Surrogate-model predictions

| Formula | Functional | Ideal work of separation [J m⁻²] |
|---|---|---|
| BaAg5(10-10) (P6/mmm) on AlB2(10-11) (P6/mmm) | ML-r2SCAN+rVV10 | 1.56 |
| ZrSi2(001) (Cmcm) on Bi2Ir2O7(100) (Fd-3m) | ML-r2SCAN+rVV10 | 2.54 |